Estimates, from a fitted model

Columns: ML-estimated energy of formation [eV atom⁻¹]; ML-estimated volume per atom [Å³]
protactinium fluoride (PaF4) = -4.04, 14.21
ThSn = -0.70, 30.4
intermetallic In20Th31 = -0.40, 30.4
strontium plutonium oxide (SrPuO3) = -3.45, 15.48
lithium uranium oxide (LiUO3) = -3.18, 12.62
BaPa3Te14 = -0.82, 33.1